Q: What does ML-r2SCAN+rVV10 give for the (0001) surface of K6Ta3VSe22 (R-3)?
A: The direction-averaged surface stress (tensile positive) is 0.2 N/m.

Q: What does ML-r2SCAN+U give for the F6 Mn1 Zr1(0001) surface (R-3)?
A: The direction-averaged surface stress (tensile positive) is 0.0 N/m.

Q: What does ML-r²SCAN give for the Ge1 Mo2 Ti6(010) surface (C2/m)?
A: The direction-averaged surface stress (tensile positive) is 1.6 N/m.

Q: What does ML-r²SCAN give for the (001) surface of NbBi2 (C2/m)?
A: The direction-averaged surface stress (tensile positive) is 2.0 N/m.

Q: What does ML-r²SCAN give for the Al1 Ge2 O7 Rb3(001) surface (C2/c)?
A: The direction-averaged surface stress (tensile positive) is 0.3 N/m.

Task: estimate the ML-r²SCAN result for the Ba1 Ir2 Sn2(103) surface (I4/mmm).
Answer: direction-averaged surface stress (tensile positive) 0.6 N/m

Q: What does ML-r²SCAN give for the Ir2 La1 Mg1 Si1(112) surface (P4/nmm)?
A: The direction-averaged surface stress (tensile positive) is 1.4 N/m.

Task: estimate the ML-r²SCAN result for the B3 Co1 O7 Sr1(110) surface (Cmme).
Answer: direction-averaged surface stress (tensile positive) 0.5 N/m

Q: What does ML-r²SCAN give for the La4 Pd4 Sr1(100) surface (I4/m)?
A: The direction-averaged surface stress (tensile positive) is 0.5 N/m.

Task: estimate the ML-r²SCAN result for the C1 Fe7(100) surface (P-43m).
Answer: direction-averaged surface stress (tensile positive) 1.9 N/m

Q: What does ML-r²SCAN give for the B3 Sc5(001) surface (I4/mcm)?
A: The direction-averaged surface stress (tensile positive) is 0.1 N/m.

Q: What does ML-r²SCAN give for the B4 Ir4 Y1(001) surface (P42/nmc)?
A: The direction-averaged surface stress (tensile positive) is 1.9 N/m.